Values estimated by a neural network for known or invented materials

With ML-r²SCAN+rVV10, we obtain for the 1L-MoTe₂/Cu₃Au(111) interface a Wad (unrelaxed) of 0.9 J m⁻². Calculations on the 1L-BiOBr/Cr(110) interface with ML-r²SCAN+rVV10 yield a Wad (unrelaxed) of 0.9 J m⁻². Calculations on monolayer phosphorene on Os(0001) with ML-r²SCAN+rVV10 yield a Wad (unrelaxed) of 3.7 J m⁻². With ML-r²SCAN+rVV10, we obtain for the 1L-SnSe/Pd(100) interface a Wad (unrelaxed) of 2.5 J m⁻². With ML-r²SCAN+rVV10, we obtain for the 1L-WS₂/Ti₃C₂Cl₂ interface a Wad (unrelaxed) of 0.3 J m⁻². With ML-r²SCAN+rVV10, we obtain for monolayer α-In2Se3 (octahedral In down) on Zr(0001) a Wad (unrelaxed) of 6.3 J m⁻². With ML-r²SCAN+rVV10, we obtain for the 1L-GeSe/PdBi₂ interface a Wad (unrelaxed) of 0.4 J m⁻². Calculations on the 1L-PbI₂/In(001) interface with ML-r²SCAN+rVV10 yield a Wad (unrelaxed) of 0.2 J m⁻². Calculations on the 1L-PbI₂/TiSe₂ interface with ML-r²SCAN+rVV10 yield a Wad (unrelaxed) of 0.2 J m⁻². Calculations on the 1L-SnO/RuO₂(110) interface with ML-r²SCAN+rVV10 yield a Wad (unrelaxed) of 1.6 J m⁻². With ML-r²SCAN+rVV10, we obtain for monolayer BiOBr on HfN(100) a Wad (unrelaxed) of 1.0 J m⁻². Calculations on monolayer Sb2Te3 on TiTe2 with ML-r²SCAN+rVV10 yield a Wad (unrelaxed) of 0.3 J m⁻².